Estimated by a model fitted to DFT

Compound, Method, Remark, Work of separation W_sep [J m⁻²]
Fm-3m Ni (100) grown on Pnma BaCl₂ (001), estimated r2SCAN+rVV10, this method failed a lab check: work of separation, 0.7
P4/nmm Bi₂OS₂ (001) grown on R-3m RbNdS₂ (10-11), estimated r2SCAN+rVV10, -, 0.3
Pm-3m YPd₃ (100) grown on I-4 Ni₃P (110), estimated r2SCAN+rVV10, -, 2.9
Fd-3m LaMg₂ (100) grown on P4₂/mnm TiO₂ (100), estimated r2SCAN+rVV10, this method failed a lab check: work of separation, 2.4